Ti2CuC (P6_3/mmc) by ML-r2SCAN => width of hyperbolic range 0.000 eV
Fr2TiF6 (P6_3mc) by ML-r2SCAN => elastic constant (C11) 41 GPa
Ag3HgAl2 (P-6m2) by ML-r2SCAN => lowest plasmon 10.0 eV
Rb2CuHfSe4 (Fddd) by ML-r²SCAN+rVV10 shifted to the HSE06 gap => refractive index at 589 nm 2.23
Ti6AlGa2SiAs5 (P-3m1) by ML-r2SCAN => universal anisotropy index 0.52
RaPtTeO6 (P312) by ML-r2SCAN => Poisson ratio 0.324
SrCdPF (C2/m) by ML-HSE06 => birefringence 0.446
SrB2C2 (P4_2/m), at a temperature of 300 K by ML-r2SCAN => tunnelling percent of conductivity 1.1